# Properties predicted by machine learning for possibly hypothetical materials (not calculations)

SrPdNiGe2 (I-4m2); ML-DFT (r2SCAN); 450 nm reflectance 41.6 %
MgCu2Zn10 (Fmmm); ML-DFT (r2SCAN); ε″ (interband, 1 eV) 67
Hf4AlSe2O (P-6m2); ML-DFT (r2SCAN); 550 nm reflectance 49.2 %
Gd6Mg6AlGa2Os2 (Immm); ML-DFT (r2SCAN); 550 nm reflectance 55.1 %
Ba3Ca3PrAlZn16 (R3m); ML-DFT (r2SCAN); v_F,rms 3.88 ×10⁵ m/s
BaAs2S4 (Cc); ML-r2SCAN+rVV10 shifted to the HSE06 gap; ideal solar cell efficiency for a 0.5 μm thick absorber with direct absorption only 7.4 %
Sm6Ho3Te8S4O36F3 (P21/c); ML-r2SCAN shifted to the HSE06 gap (remark: 4f levels left out); predicted blueshift of the absorption onset from the bandgap 0.133 eV
Sr2La4Ti5O18 (R3m); ML-r2SCAN shifted to the HSE06 gap; direct absorption coefficient at 589 nm 0.0 per μm
Zr3ZnAl3 (C2/m); ML-DFT (r2SCAN); CIE 1976 lightness 74.0
BaTeO3 (Pna21); ML-r2SCAN+rVV10; average volume per atom 18.6 A^3/atom
Nb3Sb(ClO4)6 (R3); ML-DFT (r2SCAN); band gap pressure coefficient -26 meV/GPa
Sc4GeC3 (P63/mmc); ML-DFT (r2SCAN); ρλ product along the least favorable axis 311 ×10⁻¹⁶ Ω m²